Estimated by a model fitted to DFT

interface between Rh(111) and W2C(101) (ζ-Fe2N type)
functional: ML-estimated r2SCAN+rVV10
remark: this method has passed no lab check, and failed one on pairs that react
work of separation: 4.86 J/m2

hexagonal BaAg5(10-10)/monoclinic ZnWO4(110) interface
functional: ML-estimated r2SCAN+rVV10
remark: this method failed a lab check: work of separation
work of separation: 1.75 J/m2